* La₄SbAs₂Te (#10): ML-r2SCAN+rVV10 imaginary dielectric function ε2 (interband only) at 1.5 eV 2.5